Machine-learning estimates, not calculations

Formula, Theory, Remark, W_sep [J m-2]
Pbcn W2C(010) on P21 Te2O5(100), surrogate r2SCAN+rVV10, this method failed a lab check: work of separation, 4.1
Pm-3m ErMg(100) on P4/mmm K2PdCl4(111), surrogate r2SCAN+rVV10, this method failed a lab check: work of separation, 2.8
P-3m1 MgI2(0001) on R-3c AlF3(01-12), surrogate r2SCAN+rVV10, -, 0.2
ZrB2 (10-11) on an Er (10-10) substrate, surrogate r2SCAN+rVV10, -, 3.1
Fm-3m NbN(100) on P213 FeSi(100), surrogate r2SCAN+rVV10, this method failed a lab check: work of separation, 3.6
VIr3 (110) on a KCl (110) substrate, surrogate r2SCAN+rVV10, this method failed a lab check: work of separation, 0.7
Na (100) on a Ba3MgNb2O9 (01-11) substrate, surrogate r2SCAN+rVV10, this method failed a lab check: work of separation, 1.2
AlP (100) on a Ca3WO6 (010) substrate, surrogate r2SCAN+rVV10, -, 1.7
Ti5Se4 (100) on a NiS (11-20) substrate, surrogate r2SCAN+rVV10, -, 1.5
Mo2C (111) on an YCuS2 (100) substrate, surrogate r2SCAN+rVV10, this method failed a lab check: work of separation, 1.9
Im-3m Mo(110) on P63mc CdS(10-10), surrogate r2SCAN+rVV10, this method failed a lab check: work of separation, 2
Sc (0001) on top of B-terminated ScB2 (0001), surrogate r2SCAN+rVV10, "this method has passed no lab check, and failed one on pairs that react", 7.3
SiC (110) (F-43m) on a KCl (100) substrate, surrogate r2SCAN+rVV10, -, 0.7
Nb5B6 (010) on a KAuO2 (011) substrate, surrogate r2SCAN+rVV10, this method failed a lab check: work of separation, 4.5
TbZn (111) on a Nb (110) substrate, surrogate r2SCAN+rVV10, -, 3
Ag (001) on top of Mg-terminated KMgF3 (001), surrogate r2SCAN+rVV10, this method failed a lab check: a work of adhesion's change between two substrates, 0.5
ZrSi2 (001) on an Ac (100) substrate, surrogate r2SCAN+rVV10, -, 2
TaSi2 (0001) on a Sb (0001) substrate, surrogate r2SCAN+rVV10, -, 1.3
CuSe2 (101) on a ZrN (100) substrate, surrogate r2SCAN+rVV10, -, 2
P4/mmm MnGa(001) on I4/mmm Ca4Sb2O(001), surrogate r2SCAN+rVV10, this method failed a lab check: work of separation, 1.1
Fd-3m LiZn(100) on F-43m GaAs(110), surrogate r2SCAN+rVV10, this method failed a lab check: work of separation, 1.2
LaN (100) on a Bi2Te2Se (0001) substrate, surrogate r2SCAN+rVV10, -, 0.6
DyH2 (111) on a La4Ti3O12 (0001) substrate, surrogate r2SCAN+rVV10, this method failed a lab check: work of separation, 1.1
AgMg (110) on top of NbO (110), surrogate r2SCAN+rVV10, "this method has passed no lab check, and failed one on pairs that react", 2.1